Estimates, from a fitted model

Columns: ML-estimated electron work function [eV]; ML-estimated melting point [kelvins]; ML-estimated atomic volume [Å³]; ML-estimated linear thermal expansivity [10⁻⁶/K]
EuFeCuO$_{3}$ 4.58 1558 12.88 9.2
La$_{4}$C$_{7}$ 2.16 2178 17.19 10.8
Bi$_{1.9}$Fe$_{0.1}$O$_{3}$ 4.97 1133 16.24 13.4
SnH$_{5}$TaO$_{3}$N$_{2}$ 4.67 740 11.01 16.7
SnPbSe2 (Pnma) 4.60 1075 27.4 17.6
Li$_{0.8}$Zn$_{0.6}$Ge$_{1.4}$Ga$_{0.2}$N$_{3}$ 5.34 1629 11.22 6.6
ZrC0.2275O0.6825 3.30 2714 12.86 8.4
Ce$_{0.8}$Gd$_{0.2}$ 2.99 931 33.5 8.0